SrHf3SnH2O9 (space group P-1), temperature: 300 by ML-r2SCAN → κ_L (avg., isotopically pure, 300 K, r2SCAN-BTE) 2.5 W/(m·K)
half-Heusler ThPtSn by ML-r²SCAN+rVV10 → κ_L (avg., isotopically pure, 300 K, r2SCAN-BTE) 4 W/(m·K)
PbTiO4 (space group P-31m), temperature: 300 by ML-r2SCAN → κ_L (avg., isotopically pure, 300 K, r2SCAN-BTE) 6 W/(m·K)
Lu4Al2Pb6O21 (space group Fd-3m), 300 K by ML-r2SCAN → lattice thermal conductivity κ_l in the absence of isotopic disorder 2.3 W/(m·K)
CaZrN2 (space group R-3m), 300 K by ML-r2SCAN → lattice thermal conductivity κ_l in the absence of isotopic disorder 13 W/(m·K)
Ra3La4Y2Te12 (space group I41/a), at 300 K by ML-r²SCAN+rVV10 → lattice thermal conductivity κ_l in the absence of isotopic disorder 0.7 W/(m·K)
NaNdO2 (space group R-3m) by ML-r2SCAN → κ_L (avg., isotopically pure, 300 K, r2SCAN-BTE) 5 W/(m·K)
BiRuSe (space group Pbca), 300 K by ML-r2SCAN → lattice thermal conductivity κ_l in the absence of isotopic disorder 10 W/(m·K)
KCrLiP7 (space group P212121), temperature: 300 by ML-r2SCAN → κ_L (avg., isotopically pure, 300 K, r2SCAN-BTE) 1.0 W/(m·K)
YPaSe4 (space group C2/m), 300 K by ML-r²SCAN+rVV10 → lattice thermal conductivity κ_l in the absence of isotopic disorder 6 W/(m·K)
Pb2ZnSi2O7 (space group P-421m), 300 K by ML-r²SCAN+U → lattice thermal conductivity κ_l in the absence of isotopic disorder 1.2 W/(m·K)
LiCoF4 (space group C2/c), at 300 K by ML-r2SCAN → lattice thermal conductivity κ_l in the absence of isotopic disorder 3 W/(m·K)
NaZnP (space group F-43m), 300 K by ML-r2SCAN → lattice thermal conductivity κ_l in the absence of isotopic disorder 4 W/(m·K)
SrSnTeO6 (space group P-31c), 300 K by ML-r2SCAN → lattice thermal conductivity κ_l in the absence of isotopic disorder 8 W/(m·K)
CsScZnTe3 (space group Cmcm) by ML-r2SCAN → κ_L (avg., isotopically pure, 300 K, r2SCAN-BTE) 1.2 W/(m·K)
Sr2ZnBi2 (space group Cmc21), temperature: 300 by ML-r²SCAN+rVV10 → κ_L (avg., isotopically pure, 300 K, r2SCAN-BTE) 1.0 W/(m·K)
SrNb2PbCl14 (space group P21/m), at 300 K by ML-r2SCAN → lattice thermal conductivity κ_l in the absence of isotopic disorder 0.4 W/(m·K)
CsUNbS6 (space group P21/c) by ML-r2SCAN → κ_L (avg., isotopically pure, 300 K, r2SCAN-BTE) 0.6 W/(m·K)
ordered BeTe0.75Se0.25 (space group P-4m2), 300 K by ML-r2SCAN → lattice thermal conductivity κ_l in the absence of isotopic disorder 59 W/(m·K)
Na3PrZn3P4 (space group P63/mmc) by ML-r2SCAN → κ_L (avg., isotopically pure, 300 K, r2SCAN-BTE) 2.6 W/(m·K)
Sc2ZrO5 (space group Pnma), 300 K by ML-r2SCAN → lattice thermal conductivity κ_l in the absence of isotopic disorder 2.6 W/(m·K)
NaZn2InSe4 (space group I-42m) by ML-r²SCAN+rVV10 → κ_L (avg., isotopically pure, 300 K, r2SCAN-BTE) 3.0 W/(m·K)
Ti2FeNaO6 (space group P1), at 300 K by ML-r²SCAN+U → lattice thermal conductivity κ_l in the absence of isotopic disorder 5 W/(m·K)
FrCuMgSe2 (space group Cmme), temperature: 300 by ML-r²SCAN+rVV10 → κ_L (avg., isotopically pure, 300 K, r2SCAN-BTE) 0.9 W/(m·K)